compound & space group & theory & zero-point energy correction [meV per atom] \\
\hline
Sc₂CrTaO₇ & Imma, no. 74 & ML-r²SCAN+U & 70 \\
V₅S₈ & C2/m, no. 12 & ML-r²SCAN & 47 \\
Dy₂Se₂O & Immm, no. 71 & ML-r²SCAN+rVV10 & 34 \\
Li₂MgSnTe₄ & I4̄2m, no. 121 & ML-r²SCAN & 30 \\
Pb₅Ga₆O₁₄ & Cmc2₁, no. 36 & ML-r²SCAN & 57 \\
LaHPo & P6̄m2, no. 187 & ML-r²SCAN & 62 \\
Sr3BiO3F3 & Pnma & ML-r²SCAN & 43 \\
MgMo₆Ge₆ & P6/mmm, no. 191 & ML-r²SCAN & 35 \\